ML estimates for real and hypothetical materials (not first-principles results).

[ML-r2SCAN+rVV10 with HSE06 band edges] FeP₂ (010) contacted by Ti (0001) (remark: this method failed a lab check): n-type Schottky barrier height = 0.32 eV
[ML-r2SCAN+rVV10 with HSE06 band edges] Ca₄Al₆O₁₃ (100) contacted by Pd (110) (remark: this method failed a lab check): n-type Schottky barrier height = 2.38 eV
[ML-r2SCAN+rVV10 with HSE06 band edges] Pm-3m SrTl(100) on P63mc AlN(10-10) (remark: this method failed a lab check): n-type Schottky barrier height = 2.90 eV
[ML-r2SCAN+rVV10 with HSE06 band edges] InSb (100) contacted by LaGa₂ (10-12) (remark: this method failed a lab check): n-type Schottky barrier height = -0.19 eV